ML estimates for materials that may not exist:

formula  symmetry  system  theory  IP [eV]
orthorhombic O₁₂Si₅Zn₂  P2₁2₁2₁  (011) surface  ML-r²SCAN  7.1
monoclinic Y₂S₃ (yttrium sulfide)  C2/m  (010) surface  ML-r2SCAN+rVV10  5.5
orthorhombic Sr₃P₄ (strontium phosphide)  Fdd2  (010) surface  ML-r2SCAN+rVV10  3.3
orthorhombic Au₂O₇Te₂  Pcca  (210) surface  ML-r2SCAN+rVV10  6.6
monoclinic AlAsO₄  C2/c  (010) surface  ML-r²SCAN  8.8
tetragonal Mg₃NiO₄ (magnesium nickel oxide)  P4/mmm  (001) surface  ML-r2SCAN+rVV10  4.6
orthorhombic Rb₂CuTaSe₄ (rubidium copper tantalum selenide)  Fddd  (001) surface  ML-r²SCAN  4.5
orthorhombic Cd₁₁S₄SrTe₈  F222  (113) surface  ML-r2SCAN+rVV10  5.6
BeV2O6  P43212  (100) surface  ML-r²SCAN  8.4
monoclinic Ga₂₄O₄₈PtZr₅  P2/m  (101) surface  ML-r²SCAN  6.9
β-Na₃S₄Sb  -  (310) surface  ML-r²SCAN  5.4
monoclinic Ba₂O₄Si  P2₁/c  (001) surface  ML-r²SCAN  4.0